Formula & Space group & Theory & Enthalpy of formation [eV/atom] \\
\hline
trigonal Hf$_6$Al$_2$SbPtAu$_2$ & #156 & ML-r2SCAN & -0.64 \\
tetragonal ZrRuB & #129 & ML-vdW-DF3-opt2 & -0.65 \\
tetragonal Ga$_2$SiS & #122 & ML-HSE06 & -0.34 \\
rhombohedral K$_2$LiRh$_3$F$_{12}$ & #166 & ML-r2SCAN & -2.27 \\